Properties predicted by machine learning for possibly hypothetical materials.

We ran ML-r²SCAN on orthorhombic Sn5 Ta1 [Cmmm, no. 65] and found that its atomization energy per atom with SOC is 3.59 eV per atom.